Neural-network predictions for known or invented materials (not calculations).

When BaAu2P4(001) grown on trimolybdenum silicide (110) is calculated with ML-r2SCAN+rVV10 (remark: this method failed a lab check), the work of separation is 3.70 J/m^2.
We ran ML-r2SCAN+rVV10 on YAG(110) grown on thallium bismuth telluride (10-14) (remark: this method failed a lab check) and found that its work of separation is 1.02 J/m^2.
We ran ML-r2SCAN+rVV10 on ScPdSb(100) grown on indium fluoride (01-12), lattice match 2 (remark: this method failed a lab check) and found that its work of separation is 1.40 J/m^2.
When Pm-3m FeCo(110) on Pnma Mg2SiO4(100) is calculated with ML-r2SCAN+rVV10 (remark: this method failed a lab check), the work of separation is 1.05 J/m^2.